Task: estimate the ML-DFT (r2SCAN) result for a Ti₃Nb gate on amorphous HfO₂, interfacial oxygen 4.5 nm⁻² (remark: a learned potential made the glass).
Answer: rigid work of separation 3.72 J m⁻²

Q: What does ML-TASK give for Sc₂Ta₄Mo₄O₂₃ (scandium tantalum molybdenum oxide) in P4₂/mnm?
A: The predicted energy gap is 0.52 eV.

Task: estimate the ML-DFT (r2SCAN) result for amorphous Cu77La12Ni11 (remark: a learned potential made the glass; the modulus is about 15% above a fully relaxed glass's).
Answer: elastic modulus (E) 71 GPa

Task: estimate the ML-DFT (r2SCAN) result for a neutral vacancy on the La sublattice in La-Zn-In compound La₂Zn₆In in P3̄m1 (at the La-rich extreme).
Answer: E_form 3.14 eV